Surrogate-model predictions

With ML-r2SCAN meta-GGA, we obtain for the LaC2–Si(110) interface, with Te segregated at the interface an interface energy of 0.18 J/m².
With ML-r²SCAN+rVV10 with HSE06 band edges, we obtain for a Re(0001)/PbF2(110) stack an electron barrier of 2.29 eV.
Calculations on the Au3Sn2Ga(10-10) surface [P63/mmc, #194] with ML-r²SCAN+rVV10 yield a work function of 4.45 eV.
With ML-r2SCAN meta-GGA, we obtain for Co2Sc2O7 [Cc] a hole mass of 5.1 m_e.
Calculations on Cs2Rb2MgP2 [R-3m, #166] with ML-r²SCAN+rVV10 yield a hole mass of 1.91 m_e.
With ML-r²SCAN+rVV10, we obtain for CaSnO3(100) (Pnma) grown on Nb3B2(100) (P4/mbm) (remark: this method failed a lab check) a work of separation of 3.61 J/m².
With ML-r2SCAN meta-GGA, we obtain for NbIrZn [P1, #1] an energy of formation of -0.45 eV per atom.
With ML-HSE06 hybrid DFT, we obtain for Cs2SeBr2I4 [I4/mmm, #139] a predicted band gap of 1.83 eV.
Calculations on RbIn2Po2Se2 [C2/c, #15] with ML-r²SCAN, quasi-harmonic to first order yield a mean linear thermal expansion at 300 K by r2SCAN of 19.5 10⁻⁶/K.
With ML-r²SCAN+rVV10, we obtain for CuTe in bilayer form (remark: this method failed a lab check) a work of separation of 0.344 J/m².
With ML-HSE06 hybrid DFT, we obtain for Ag2ZnPtS4 [R-3m] a predicted band gap of 0.70 eV.
Calculations on glassy Te-Ga-Sb (35 at.% Ga and 20 at.% Sb, balance Te) with ML-r²SCAN+D3 (remark: a learned potential made the glass) yield a formation energy of -0.21 eV/atom.
With ML-r2SCAN meta-GGA, we obtain for the NbPt2–Si(100) interface, with Bi segregated at the interface an interface energy of 0.35 J/m².
Calculations on GeAs2O5 [P21, #4] with ML-HSEsol yield a predicted band gap of 4.95 eV.
Calculations on glassy Hf-Al-O (cation ratio Hf:Al = 93:7) with ML-r²SCAN+rVV10 (remark: a learned potential made the glass) yield a formation energy of -3.70 eV/atom.
Calculations on SrCaMg2 [P4/mmm] with ML-r2SCAN meta-GGA yield a shear modulus of 13.5 GPa.